Estimates for ideal, clean interfaces

Crystal & Method & Remark & Work of separation [J/m²] \\
\hline
Pm (0001)/Cu$_2$SiS$_3$ (010) & ML-estimated r2SCAN+rVV10 & this method failed a lab check: work of separation & 2.26 \\
V$_2$AlC (10-10)/CuAl$_2$ (211) & ML-estimated r2SCAN+rVV10 & - & 2.5 \\
Ta$_2$N (11-2-1)/La$_2$O$_2$S (0001) & ML-estimated r2SCAN+rVV10 & this method failed a lab check: work of separation & 1.55 \\
R-3m KPrTe2(10-14) on Fm-3m SrCl2(110) & ML-estimated r2SCAN+rVV10 & - & 0.49 \\
hexagonal NbN (10-10)/PdSi (111) & ML-estimated r2SCAN+rVV10 & - & 1.93 \\
Pt$_3$Sn (111) deposited on YB-terminated YB$_2$ (11−21) & ML-estimated r2SCAN+rVV10 & this method has passed no lab check, and failed one on pairs that react & 3.27 \\
TiSb$_2$ (110)/Ti (0001) & ML-estimated r2SCAN+rVV10 & - & 3 \\
I-42d ZnGeP2(110) on P42/m PdS(101) & ML-estimated r2SCAN+rVV10 & - & 1.27 \\